## I4/mmm Ca4Sb2O(001) on F-43m InP(111)A, fit 3
ML-r2SCAN+rVV10 with HSE06 band edges results
valence band discontinuity ΔE_v (positive if higher in Ca4Sb2O): 0.5 eV

## orthorhombic ZnSb(100)/cubic Si(110) stack, fit 2
ML-r2SCAN+rVV10 with HSE06 band edges results
valence band discontinuity ΔE_v (positive if higher in ZnSb): 0.3 eV

## rhombohedral GeSb2Te4(0001)/tetragonal Tb2O2Te(101) stack
ML-r2SCAN+rVV10 with HSE06 band edges results
remark: 4f levels left out
valence band discontinuity ΔE_v (positive if higher in GeSb2Te4): -0.3 eV

## Immm RbO(011) on Pnnm InS(101)
ML-r2SCAN+rVV10 with HSE06 band edges results
valence band discontinuity ΔE_v (positive if higher in RbO): 0.6 eV

## cubic CdS(100)/rhombohedral NaHoS2(10-14) stack
ML-r2SCAN+rVV10 with HSE06 band edges results
remark: 4f levels left out
valence band discontinuity ΔE_v (positive if higher in CdS): 0.2 eV

## SnSe(010) (Cmcm)/SiC(110) (F-43m) stack
ML-r2SCAN+rVV10 with HSE06 band edges results
valence band discontinuity ΔE_v (positive if higher in SnSe): 1.3 eV

## pyrite-type PtAs2(100)/rhombohedral NaYS2(10-14) stack, fit 2
ML-r2SCAN+rVV10 with HSE06 band edges results
valence band discontinuity ΔE_v (positive if higher in PtAs2): 1.5 eV

## orthorhombic PdS2(001)/half-Heusler YPtSb(110) stack
ML-r2SCAN+rVV10 with HSE06 band edges results
valence band discontinuity ΔE_v (positive if higher in PdS2): -0.7 eV

## Pa-3 RuS2(100) on Pnma CsPbBr3(010)
ML-r2SCAN+rVV10 with HSE06 band edges results
valence band discontinuity ΔE_v (positive if higher in RuS2): -0.3 eV

## tetragonal PdS(101)/cubic GaN(110) stack
ML-r2SCAN+rVV10 with HSE06 band edges results
valence band discontinuity ΔE_v (positive if higher in PdS): 0.7 eV

## monoclinic GeS2(001)/α-Li2O(111) stack
ML-r2SCAN+rVV10 with HSE06 band edges results
valence band discontinuity ΔE_v (positive if higher in GeS2): -1.8 eV

## orthorhombic GeS(100)/trigonal MgAl2C2(0001) stack
ML-r2SCAN+rVV10 with HSE06 band edges results
valence band discontinuity ΔE_v (positive if higher in GeS): -0.5 eV

## cubic BP(111)B/trigonal BaMg2As2(10-11) stack
ML-r2SCAN+rVV10 with HSE06 band edges results
valence band discontinuity ΔE_v (positive if higher in BP): 0.4 eV

## C2/m Al2O3(100) on P41212 TeO2(101)
ML-r2SCAN+rVV10 with HSE06 band edges results
valence band discontinuity ΔE_v (positive if higher in Al2O3): -0.3 eV

## triclinic HfZrO4(101) [baddeleyite (-101)]/cubic InP(100) stack
ML-r2SCAN+rVV10 with HSE06 band edges results
valence band discontinuity ΔE_v (positive if higher in HfZrO4): -2.9 eV

## orthorhombic GeSe(100)/cuprite Cu2O(110) stack
ML-r2SCAN+rVV10 with HSE06 band edges results
valence band discontinuity ΔE_v (positive if higher in GeSe): 0.0 eV

## trigonal SiO2(10-10)/rhombohedral BaTiO3(11-20) stack
ML-r2SCAN+rVV10 with HSE06 band edges results
valence band discontinuity ΔE_v (positive if higher in SiO2): -1.4 eV

## hexagonal AlN(0001)B/orthorhombic ZnCl2(110) stack
ML-r2SCAN+rVV10 with HSE06 band edges results
valence band discontinuity ΔE_v (positive if higher in AlN): 1.0 eV

## rhombohedral Th3N4(0001)/monoclinic AlGa3N4(010) [wurtzite (11-20)] stack
ML-r2SCAN+rVV10 with HSE06 band edges results
valence band discontinuity ΔE_v (positive if higher in Th3N4): 0.9 eV

## cubic BN(110)/cubic BaSnO3(110) stack
ML-r2SCAN+rVV10 with HSE06 band edges results
valence band discontinuity ΔE_v (positive if higher in BN): 1.3 eV

## cubic KMgF3(100)/cubic Ge(100) stack
ML-r2SCAN+rVV10 with HSE06 band edges results
valence band discontinuity ΔE_v (positive if higher in KMgF3): -5.6 eV

## trigonal CaIr2P2(0001)/tetragonal Ca4Sb2O(001) stack
ML-r2SCAN+rVV10 with HSE06 band edges results
valence band discontinuity ΔE_v (positive if higher in CaIr2P2): 0.5 eV

## F-43m SiC(111)B on I-42d AgAlTe2(103)
ML-r2SCAN+rVV10 with HSE06 band edges results
valence band discontinuity ΔE_v (positive if higher in SiC): -0.9 eV

## Imma Zn2SnO4(001) [spinel (100)] on C2/m As2Te3(100)
ML-r2SCAN+rVV10 with HSE06 band edges results
valence band discontinuity ΔE_v (positive if higher in Zn2SnO4): -1.6 eV

## monoclinic ScAl3N4(010) [wurtzite (11-20)]/cubic Rb2S(110) stack
ML-r2SCAN+rVV10 with HSE06 band edges results
valence band discontinuity ΔE_v (positive if higher in ScAl3N4): -0.5 eV

## P3121 GeO2(01-11) on Immm LiC(101), fit 2
ML-r2SCAN+rVV10 with HSE06 band edges results
valence band discontinuity ΔE_v (positive if higher in GeO2): -1.5 eV

## tetragonal Ga2AsP(100) [zincblende (110)]/tetragonal Zn3P2(001) stack
ML-r2SCAN+rVV10 with HSE06 band edges results
valence band discontinuity ΔE_v (positive if higher in Ga2AsP): -0.3 eV

## rhombohedral RbHoS2(10-14)/cubic SiGe(110) stack
ML-r2SCAN+rVV10 with HSE06 band edges results
remark: 4f levels left out
valence band discontinuity ΔE_v (positive if higher in RbHoS2): -1.9 eV

## tetragonal Ga2AsP(112) [zincblende (110)]/mullite-type Bi2Al4O9(010) stack
ML-r2SCAN+rVV10 with HSE06 band edges results
valence band discontinuity ΔE_v (positive if higher in Ga2AsP): 2.5 eV

## orthorhombic BaSiN2(010)/orthorhombic InS(010) stack
ML-r2SCAN+rVV10 with HSE06 band edges results
valence band discontinuity ΔE_v (positive if higher in BaSiN2): 1.4 eV

## orthorhombic Bi2TeO5(100)/hexagonal Al5C3N(0001) stack
ML-r2SCAN+rVV10 with HSE06 band edges results
valence band discontinuity ΔE_v (positive if higher in Bi2TeO5): -1.8 eV

## columbite-type CaNb2O6(100)/wurtzite-stannite Cu2ZnSiS4(010) stack
ML-r2SCAN+rVV10 with HSE06 band edges results
valence band discontinuity ΔE_v (positive if higher in CaNb2O6): -0.4 eV